Task: estimate the ML-r2SCAN shifted to the HSE06 gap + SOC result for Y2PoS2 (Immm).
Answer: absorption coefficient at 589 nm from direct transitions 0.5 per μm

Q: What does ML-r2SCAN shifted to the HSE06 gap give for ZnAlF5 (Immm)?
A: The absorption coefficient at 589 nm from direct transitions is 0.0 per μm.

Q: What does ML-r2SCAN+rVV10 shifted to the HSE06 gap give for CsAg3Se2 (C2/m)?
A: The absorption coefficient at 589 nm from direct transitions is 8.2 per μm.

Q: What does ML-r2SCAN shifted to the HSE06 gap give for NaLiNpSe3 (P2_1/m)?
A: The absorption coefficient at 589 nm from direct transitions is 2.0 per μm.

Task: estimate the ML-r2SCAN+rVV10 shifted to the HSE06 gap result for TiOS (P2_1/m).
Answer: absorption coefficient at 589 nm from direct transitions 5.9 per μm

Task: estimate the ML-r2SCAN+U shifted to the HSE06 gap result for β1-K2UF6.
Answer: absorption coefficient at 589 nm from direct transitions 0.0 per μm

Q: What does ML-r2SCAN shifted to the HSE06 gap give for Na2BiLaF8 (Pmmm)?
A: The absorption coefficient at 589 nm from direct transitions is 0.0 per μm.

Q: What does ML-r2SCAN+rVV10 shifted to the HSE06 gap give for CH2ClBr (P2_1)?
A: The absorption coefficient at 589 nm from direct transitions is 0.0 per μm.

Q: What does ML-r2SCAN shifted to the HSE06 gap give for Ta3O7F (Cmmm)?
A: The absorption coefficient at 589 nm from direct transitions is 0.0 per μm.

Task: estimate the ML-r2SCAN shifted to the HSE06 gap result for Ca5Ge2P6 (Pbam).
Answer: absorption coefficient at 589 nm from direct transitions 7.7 per μm

Task: estimate the ML-r2SCAN+rVV10 shifted to the HSE06 gap result for C12H18Cl3BiO2Si2Ti (P-1).
Answer: absorption coefficient at 589 nm from direct transitions 0.0 per μm

Task: estimate the ML-r2SCAN shifted to the HSE06 gap result for NaPuWO4(SO4) (I-4).
Answer: absorption coefficient at 589 nm from direct transitions 0.0 per μm

Q: What does ML-r2SCAN shifted to the HSE06 gap + SOC give for Cd2P6Se3O19F8 (Pbcn)?
A: The absorption coefficient at 589 nm from direct transitions is 0.0 per μm.

Q: What does ML-r2SCAN+rVV10 shifted to the HSE06 gap give for C3H7NO7In (P212121)?
A: The absorption coefficient at 589 nm from direct transitions is 0.0 per μm.

Task: estimate the ML-r2SCAN+U shifted to the HSE06 gap result for La4Cu3O9 (Immm).
Answer: absorption coefficient at 589 nm from direct transitions 0.0 per μm

Task: estimate the ML-r2SCAN shifted to the HSE06 gap result for Bi4O5Cl2 (P2_1/c).
Answer: absorption coefficient at 589 nm from direct transitions 0.0 per μm

Q: What does ML-r2SCAN+rVV10 shifted to the HSE06 gap give for Ca7Cd2S7I10Br (C222_1)?
A: The absorption coefficient at 589 nm from direct transitions is 0.1 per μm.

Q: What does ML-r2SCAN shifted to the HSE06 gap give for Ho2S3 (Pnma)?
A: The absorption coefficient at 589 nm from direct transitions is 1.3 per μm.

Task: estimate the ML-r2SCAN shifted to the HSE06 gap result for CoZrN2 (Pbcm).
Answer: absorption coefficient at 589 nm from direct transitions 8.0 per μm

Q: What does ML-r2SCAN+U shifted to the HSE06 gap give for RhPO4 (Cmcm)?
A: The absorption coefficient at 589 nm from direct transitions is 0.0 per μm.

Q: What does ML-r2SCAN shifted to the HSE06 gap give for Ba3La2Sm4SnO10 (R32)?
A: The absorption coefficient at 589 nm from direct transitions is 4.7 per μm.

Q: What does ML-r2SCAN shifted to the HSE06 gap give for RbAg2AcF8 (I422)?
A: The absorption coefficient at 589 nm from direct transitions is 0.0 per μm.

Q: What does ML-r2SCAN shifted to the HSE06 gap give for RbTaTeO6 (Imma)?
A: The absorption coefficient at 589 nm from direct transitions is 0.0 per μm.

Task: estimate the ML-r2SCAN+rVV10 shifted to the HSE06 gap result for BaAc2MnS5 (I4/mcm).
Answer: absorption coefficient at 589 nm from direct transitions 0.0 per μm